Estimates, from a fitted model

# ML-estimated elastic constant C12 [GPa]
In1.09Pd0.91: 90
Co3Ga: 157
Ho6Hg3Ge2Se16: 34.4
SrSb3Br11: 8.7
ordered RbCl0.5I0.5: 5.8
Sb3Sn: 27.6
Fe0.12Cr0.88: 89
Ba0.93Mn0.07O2H2: 30.6
Ce2Fe2O7: 130
Al0.48Fe0.32Co6.32W0.88: 164
RbCeF4: 28.1
YV2Cu10: 97
Ag3As: 70
FeGePd: 121
Si0.7Sn3.3P2.65: 33.0
Cd3Rh8NiSi6: 125
MgIrRh: 150
Nb0.83W0.17: 143
La3SrLiMn0.96Fe0.04O8: 82
K2GaF5: 19.9
Sr3BaNb2O9: 71
CeFe2Ga2C: 80
PbMg0.4Nb0.6O3: 78
F2: 3.57